{"compound": "Sm4Rh4Si3", "space_group": "C2/c", "method": "ML-hybrid DFT (HSE06)", "remark": "4f levels left out", "predicted Eg [eV]": 0.0}